SrRhZnSi2 in #139 / ML-DFT (r2SCAN) / B_0: 96 GPa
LiNb3Te4O16 in #13 / ML-DFT (r2SCAN) / enthalpy of formation: -1.97 eV/atom
Rb6ZrNp2U6TaS20 in #12 / ML-r2SCAN+rVV10 / plasma energy: 0.50 eV
Cmcm Sr3Sn2O7(100) on Fm-3m BaSe(100) / ML-r2SCAN+rVV10 with HSE06 band edges / ΔE_v (film relative to the substrate): -1.52 eV
CaInBr3 in #63, (010)-oriented surface / ML-DFT (r2SCAN) / r2SCAN-calculated fluorine adsorption energy ΔE_F: 0.44 eV
ordered SiTe0.5Se0.5 in #166 / ML-r2SCAN+rVV10 / enthalpy of formation: 0.13 eV/atom
BiAlTeO6 in #163, (10-12)-oriented surface, from the bulk band edges / ML-hybrid DFT (HSE06) / ionization energy: 7.56 eV
SnO2(110) (rutile type) covered by Rh(001) / ML-r2SCAN+rVV10 with HSE06 band edges / Schottky barrier Φ_n: 0.10 eV
SrMgZnPt2 in #44 / ML-DFT (r2SCAN) / B_0: 88 GPa
Cs2NaAcH6 in Fm-3m / ML-hybrid DFT (HSE06) / high-frequency dielectric constant ε_∞: 3.19
SrLa2SnO6 in #146 / ML-DFT (r2SCAN) / enthalpy of formation: -3.01 eV/atom
P-3m1 SiTe2(0001) on R3m InGaZnO4(11-20) / ML-r2SCAN+rVV10 with HSE06 band edges (remark: this method failed a lab check) / Schottky barrier Φ_n: 1.33 eV
non-crystalline 65WO3-30ZnO-5ZrO2 (mol%) / ML-r2SCAN+rVV10 (remark: a learned potential made the glass) / modulus of elasticity in tension: 44.6 GPa
MgHgHfS4 in #74, (110)-oriented surface / ML-r2SCAN+rVV10 / ionization energy: 6.10 eV
Mn4Se in #43 / ML-DFT (r2SCAN) / plasma energy: 1.84 eV
Ga0.8125In0.1875As/In0.1875Al0.8125As0.4375Sb0.5625 interface on GaAs(001) / ML-HSE06+SOC (remark: this method failed a lab check) / ΔE_c (second layer relative to the first layer): 0.25 eV